At the ML-r²SCAN level, rhombohedral Ba$_{3}$LaBiO$_{6}$ (#148) shows a polaron mass for electrons of 4.7 m_0.

At the ML-r²SCAN level, BaTaNbO6 (R3) shows a polaron mass for electrons of 13.0 m_0.

According to ML-r²SCAN+rVV10 and r²SCAN, trigonal Zn$_{2}$TeS (#156) has a polaron mass for electrons of 0.190 m_0.

At the ML-r²SCAN+rVV10 and r²SCAN level, triclinic Tm$_{4}$SnGeTe$_{8}$ (#2) shows a polaron mass for electrons of 0.49 m_0.

According to ML-r²SCAN, triclinic Ag$_{3}$Li$_{3}$P$_{2}$S$_{8}$ (#1) has a polaron mass for electrons of 0.95 m_0.

At the ML-r²SCAN level, rhombohedral BaCu$_{2}$Hg$_{7}$S$_{10}$ (#160) shows a polaron mass for electrons of 0.163 m_0.

At the ML-r²SCAN level, monoclinic CaSeO$_{4}$ (calcium selenate) (#14) shows a polaron mass for electrons of 1.06 m_0.

At the ML-r²SCAN level, tetragonal MgF$_{2}$ (magnesium fluoride) (#136) shows a polaron mass for electrons of 1.19 m_0.